Approximate values from a learned model for known or invented materials (not first-principles results)

trigonal hafnium diselenide (space group No. 164), point defect Zr$_{Hf}$; ML-r2SCAN+rVV10 with HSE06 band edges (remark: further charges may be stable); ε(0/-) − E$_{v}$ 1.39 eV
SrIrO4 (space group Pnma), Sr on Ir's site; ML-r2SCAN with HSE06 band edges (remark: further charges may be stable); ε(0/-) − E$_{v}$ 0.83 eV